According to ML-r²SCAN+rVV10, amorphous Ge37Sb6Ag10Te47 (remark: a learned potential made the glass) has a mass density (ρ) of 5.92 g/cm^3.

At the ML-r²SCAN+rVV10 level, a-Ge<sub>0.36</sub>Zr<sub>0.3</sub>Ga<sub>0.23</sub>W<sub>0.11</sub>O<sub>1.995</sub> (remark: a learned potential made the glass) shows a mass density (ρ) of 4.93 g/cm^3.

According to ML-DFT (r2SCAN), a-B<sub>42</sub>Bi<sub>5</sub>Fe<sub>38</sub>Ta<sub>15</sub> (remark: a learned potential made the glass) has a mass density (ρ) of 9.46 g/cm^3.

According to ML-r²SCAN+rVV10, a-Zr<sub>0.37</sub>Ta<sub>0.31</sub>Y<sub>0.21</sub>Sc<sub>0.11</sub>O<sub>1.995</sub> (remark: a learned potential made the glass) has a mass density (ρ) of 6.29 g/cm^3.

At the ML-r²SCAN+rVV10 level, amorphous Ni75Si25 oxide (remark: a learned potential made the glass) shows a mass density (ρ) of 4.47 g/cm^3.

According to ML-r²SCAN+rVV10, a-Ge<sub>10</sub>Se<sub>24</sub>Ta<sub>9</sub>Te<sub>57</sub> (remark: a learned potential made the glass) has a mass density (ρ) of 5.47 g/cm^3.

According to ML-r²SCAN+rVV10, amorphous Si83La12Al5 oxynitride with 48% N (remark: a learned potential made the glass) has a mass density (ρ) of 3.33 g/cm^3.

At the ML-DFT (r2SCAN) level, a-Cu<sub>44</sub>Si<sub>44</sub>Zr<sub>12</sub> (remark: a learned potential made the glass) shows a mass density (ρ) of 6.00 g/cm^3.

According to ML-r²SCAN+rVV10, melt-quenched amorphous Ge0.61La0.39O0.26N1.03 (remark: a learned potential made the glass) has a mass density (ρ) of 5.70 g/cm^3.

According to ML-DFT (r2SCAN), B<sub>8</sub>Co<sub>81</sub>Ga<sub>5</sub>Mo<sub>6</sub> metallic glass (remark: a learned potential made the glass) has a mass density (ρ) of 8.80 g/cm^3.

At the ML-r²SCAN+rVV10 level, a-As<sub>34</sub>Ge<sub>35</sub>Si<sub>31</sub> (remark: a learned potential made the glass) shows a mass density (ρ) of 4.49 g/cm^3.

At the ML-r²SCAN+rVV10 level, a-Hf<sub>0.66</sub>Ba<sub>0.34</sub>O<sub>1.66</sub> (remark: a learned potential made the glass) shows a mass density (ρ) of 7.66 g/cm^3.

According to ML-r²SCAN+rVV10, a-Ge<sub>6</sub>Sb<sub>9</sub>Te<sub>85</sub> (remark: a learned potential made the glass) has a mass density (ρ) of 5.73 g/cm^3.

According to ML-r²SCAN+rVV10, a-Si<sub>0.83</sub>Ge<sub>0.1</sub>Al<sub>0.07</sub>O<sub>1.965</sub> (remark: a learned potential made the glass) has a mass density (ρ) of 2.39 g/cm^3.

At the ML-r²SCAN+rVV10 level, a-S<sub>28</sub>Sb<sub>27</sub>Se<sub>28</sub>Te<sub>17</sub> (remark: a learned potential made the glass) shows a mass density (ρ) of 4.75 g/cm^3.

According to ML-r²SCAN+rVV10, a-ZrLaHfO<sub>x</sub>N<sub>y</sub> (Zr:La:Hf = 42:41:17, O:N = 64:36) (remark: a learned potential made the glass) has a mass density (ρ) of 6.47 g/cm^3.

According to ML-DFT (r2SCAN), B<sub>20</sub>Co<sub>68</sub>Zr<sub>12</sub> metallic glass (remark: a learned potential made the glass) has a mass density (ρ) of 8.01 g/cm^3.

At the ML-DFT (r2SCAN) level, B<sub>14</sub>Fe<sub>72</sub>Nb<sub>3</sub>Zr<sub>11</sub> metallic glass (remark: a learned potential made the glass) shows a mass density (ρ) of 7.35 g/cm^3.

According to ML-r²SCAN+rVV10, a-Ti<sub>0.59</sub>Lu<sub>0.39</sub>Si<sub>0.02</sub>O<sub>1.805</sub> (remark: a learned potential made the glass) has a mass density (ρ) of 6.12 g/cm^3.

At the ML-r²SCAN+rVV10 level, amorphous Ta60Ga20In20 oxide (remark: a learned potential made the glass) shows a mass density (ρ) of 7.15 g/cm^3.

According to ML-r²SCAN+rVV10, a-Nb<sub>0.43</sub>Ga<sub>0.36</sub>Sn<sub>0.21</sub>O<sub>2.035</sub> (remark: a learned potential made the glass) has a mass density (ρ) of 5.09 g/cm^3.

According to ML-DFT (r2SCAN), amorphous Co86Ta14 (remark: a learned potential made the glass) has a mass density (ρ) of 10.69 g/cm^3.

At the ML-r²SCAN+rVV10 level, a-As<sub>69</sub>Te<sub>31</sub> (remark: a learned potential made the glass) shows a mass density (ρ) of 5.17 g/cm^3.

According to ML-r²SCAN+rVV10, a-Hf<sub>0.71</sub>Ge<sub>0.29</sub>O<sub>2</sub> (remark: a learned potential made the glass) has a mass density (ρ) of 7.91 g/cm^3.